# Estimates from a network trained on simulations for possibly hypothetical materials (not calculations)

We ran ML-r²SCAN on VAu5BeSb3 in P4/m and found that its mass density is 11.9 g cm⁻³.

We ran ML-r2SCAN + SOC on Bi7GaGe8Te20 in P3m1 and found that its spin splitting of the valence band is 90.78 meV.

We ran ML-r2SCAN+U and PBEsol+U on V4SiTe4S4 in F-43m and found that its double refraction is 0.026.

We ran ML-r2SCAN+rVV10 on a SrRuO3 (010)/cubic C (100) stack and found that its dipole potential step across the interface is -1.05 eV.

When Sr5GeP2 in C2 is calculated with ML-r²SCAN, the elastic stiffness constant C12 is 19 GPa.

When Au2SnMoS6 in Pm is calculated with ML-r2SCAN+rVV10, the CB1–CB2 separation is 0.34 eV.

When Zn5Cu5NiIr6Rh3 in Pmm2 is calculated with ML-r²SCAN, the magnetic moment per atom is 0.001 μB per atom.

We ran ML-r²SCAN on Na3CaF5 in I4/mcm and found that its predicted spin-orbit-corrected direct band-gap energy is 6.89 eV.